Formula & Space group & Method & Estimated band gap [eV] \\
\hline
Na3ScBi2Se6S & C2/m & ML-r²SCAN+rVV10 & 1.1 \\